Surrogate-model predictions

ML-predicted HSE06 hybrid DFT gives diffusion of Hf-site Fe via Hf vacancies in polar orthorhombic HfO₂ (-5 charge state) a migration barrier of 2.45 eV.
ML-r2SCAN meta-GGA gives N migration by the interstitial mechanism in ZrSiO4 (space group I41/amd) (zircon-type, charge +1) a migration barrier of 2.01 eV.
ML-HSE06 hybrid DFT predicts that interstitial Cr (Crᵢ) diffusion in 4H-SiC (+3 charge state) has a migration barrier of 3.17 eV.
surrogate r2SCAN meta-GGA predicts that diffusion of Ti-site Ag via Ti vacancies in rocksalt TiC has a migration barrier of 4.98 eV.